Estimates for ideal, clean interfaces

NiAl (110)/RuO₂ (110)
functional: ML-predicted r2SCAN+rVV10
remark: this method has passed no lab check, and failed one on pairs that react
work of separation: 2.78 J/m²

Pm-3m ZrRu(100) on Fm-3m LaBi(100)
functional: ML-predicted r2SCAN+rVV10
work of separation: 3 J/m²